MgEu2LiGe2 (No. 62) was studied in ML-hybrid DFT (HSE06), where its estimated energy gap equals 0.00 eV.
Within ML-hybrid DFT (HSE06), Hf15B3AsIrN9 (Pmmm) is found to have an estimated energy gap of 0.00 eV.
InAg2Se3 (No. 43) was studied in ML-hybrid DFT (HSE06), where its estimated energy gap equals 0.00 eV.
Within ML-HSEsol, Ga16Ra7PoTe16Se16 (No. 1) is found to have an estimated energy gap of 1.93 eV.
Cs2MgSi (P3121) was studied in ML-hybrid DFT (HSE06), where its estimated energy gap equals 0.64 eV.
Within ML-DD-RSH-CAM with spin-orbit coupling, MgCu2SiSe4 (No. 31) is found to have an estimated energy gap of 2.69 eV.
Within ML-hybrid DFT (HSE06), Ca3Ti2VCr4N7 (P4/mmm) is found to have an estimated energy gap of 0.00 eV.
Within ML-hybrid DFT (HSE06), chalcopyrite SnBeN2 is found to have an estimated energy gap of 2.56 eV.
Within ML-hybrid DFT (HSE06), RuSrCsO3 (No. 12) is found to have an estimated energy gap of 1.81 eV.
C32H34N4O10 (No. 2) was studied in ML-hybrid DFT (HSE06), where its estimated energy gap equals 3.24 eV.
Within ML-hybrid DFT (HSE06), SrSbS2F (No. 2) is found to have an estimated energy gap of 2.08 eV.
Within ML-hybrid DFT (HSE06), SnBiP (P3m1) is found to have an estimated energy gap of 0.00 eV.
Within ML-hybrid DFT (HSE06), Zn8TeSe6O (No. 147) is found to have an estimated energy gap of 1.50 eV.
Ga3Tl4AlO12 (No. 15) was studied in ML-DD-RSH-CAM with spin-orbit coupling, where its estimated energy gap equals 2.37 eV.
Ba6Al2SeS12 (Fmmm) was studied in ML-hybrid DFT (HSE06), where its estimated energy gap equals 1.90 eV.
BiYCaSe4 (No. 10) was studied in ML-hybrid DFT (HSE06), where its estimated energy gap equals 1.95 eV.